A fitted model's guesses for possibly hypothetical materials (not first-principles results).

[ML-r2SCAN with HSE06 band edges] interface between Ca and 6H-SiC(000-1) (remark: this method failed a lab check): n-type barrier height = 2.35 eV
[ML-r²SCAN] orthorhombic CuLaSiTa (space group Pmma, No. 51): bulk resistivity at room temperature = 68 μΩ cm
[an ML model of a dielectric-dependent hybrid+SOC] β-Al1.5In0.25Ga0.25O3/β-Al0.75In0.5Ga0.75O3 on β-Ga2O3(001) (remark: this method failed a lab check): conduction band offset E_c(second layer) − E_c(first layer) = -0.81 eV
[ML-r2SCAN+rVV10] tetragonal B₈Cu₅Ir₈ (space group I4/mmm, No. 139), (001) surface: work function = 4.87 eV
[ML-r²SCAN] Ta (space group Im-3m), dilute Se solute: solution energy E_sol (elemental solute reference) = 0.08 eV
[ML-r²SCAN] MnCoSb2 (space group Pmma): plasma frequency ω_p = 3.85 eV
[ML-r²SCAN] crystalline Nb3TaN4 on amorphous SiO2 (remark: a learned potential made the glass): work of separation W_sep without relaxation = 0.46 J m⁻²
[ML-r2SCAN+rVV10] non-crystalline Si₀.₈₄Mg₀.₁₆O₁.₇₀₅N₀.₀₉ (remark: a learned potential made the glass): ρ = 2.40 g cm⁻³